Calculated results with some random noise added

Calculations on Pd_int(+2) in HfO2 (Pca21) (polar orthorhombic) with approximate r2SCAN yield an energy barrier for diffusion (excluding formation) (along [0 0 1]) of 1.84 eV.
Calculations on the 1NN complex of a vacant N site with Al occupying one Ga site in wurtzite GaN with approximate HSE06 yield a ε(+3/+1) − E_V of 0.82 eV.
Calculations on the Ga_Al-N_O complex in θ-Al2O3 with approximate HSE06 yield a +3/+1 ionization level above the VBM of 0.32 eV.